Machine-learning estimates, not calculations

Q: What does estimated HSE06 give for the 1NN complex of an interstitial Na atom with interstitial Fe in α-quartz SiO2 [P3221] (remark: shallow levels aren't counted)?
A: The +2/+1 thermodynamic level (from VBM) is 3.12 eV.